Estimated by a model fitted to DFT

orthorhombic ScAlN₂(110) [wurtzite (10-10)]/perovskite KMgH₃(110) interface by ML-r2SCAN+rVV10 → work per unit area to separate the interface into two free surfaces 1.34 J m⁻²
P-3m1 MgCl2(0001) on P4/nmm BiOF(001) by ML-r2SCAN+rVV10 → work per unit area to separate the interface into two free surfaces 0.24 J m⁻²
rhombohedral Bi₂Te₃(0001)/trigonal MgCl₂(0001) interface by ML-r2SCAN+rVV10 → work per unit area to separate the interface into two free surfaces 0.18 J m⁻²
bcc V(100)/tetragonal BaTiO₃(100) interface by ML-r2SCAN+rVV10 (remark: this method failed a lab check: work of separation) → work per unit area to separate the interface into two free surfaces 3.23 J m⁻²